# Surrogate-model predictions for real and hypothetical materials (not first-principles results)

1. C₂H₆CoO₆ (P2₁/c): ML-r²SCAN+U, with HSE06's ε∞ static k value 4.62
2. Si2SeS3 (P-6): ML-r²SCAN and r²SCAN+rVV10 static k value 5.17
3. SrMnWO6 (P6322): ML-r²SCAN+U and HSE06 static k value 14.6
4. LiGeSbTe₃ (P1): ML-DFT-r2SCAN static k value 116
5. CsRbBaOs₂O₇ (P1̄): ML-DFT-HSE06 static k value 10.7
6. Pb3GeO8 (I-42m): ML-PBE0 static k value 19.9
7. Ba₈RaBi₄O₁₈ (Imma): ML-r²SCANh static k value 25.6
8. Al₂ScF₉ (P3̄m1): ML-r²SCAN+U and HSE06 static k value 5.32
9. LaCuTeS (P6̄m2): ML-r²SCAN+rVV10 static k value 16.3
10. LiLuS₂ (R3̄m): ML-DFT-r2SCAN static k value 17.9
11. Ca₈PtPd₂O₁₄ (C2): ML-DFT-r2SCAN static k value 13.2
12. NiAlO3 (P-1): ML-r²SCAN+U and HSE06 static k value 11.7
13. Ca₂CrNbO₆ (P2₁/m): ML-r²SCAN+U and HSE06 static k value 29.7
14. ordered Al₀.₅Ga₀.₅BiTe₃ (Cc): ML-r²SCAN and r²SCAN+rVV10 static k value 26.0
15. ordered Rb₀.₅Li₀.₅O (Cmme): ML-r²SCAN+U, with HSE06's ε∞ static k value 7.3
16. Tb₂(SO₄)₃ (Pbcn): ML-DFT-HSE06 static k value 6.13
17. CsRb₂Sc(PO₄)₂ (Pmn2₁): ML-DFT-r2SCAN static k value 8.5
18. Na₈Al₄O₁₁ (P1): ML-r²SCAN+U+rVV10, with HSE06's ε∞ static k value 7.0
19. Rb₂WO₂F₄ (Ama2): ML-DFT-r2SCAN static k value 6.47
20. Cs6O(NO3)(N3)3 (R-3c): ML-DFT-r2SCAN static k value 6.53
21. Na₇Al₃O₈ (P1̄): ML-DFT-r2SCAN static k value 6.9
22. V₉O₂₂ (P2₁): ML-r²SCAN+U, with HSE06's ε∞ static k value 20.7
23. CaY₂CrO₆ (P2₁/c): ML-PBEsol+U static k value 24.5
24. CuCrF₈ (Cmcm): ML-r²SCAN+U and HSE06 static k value 5.71